Surrogate-model predictions

Calculations on interstitial Co next to interstitial O in monoclinic HfO2 (space group P21/c) with estimated HSE06 (remark: shallow levels aren't counted) yield a double acceptor level (−/2−) below Ec of 1.12 eV.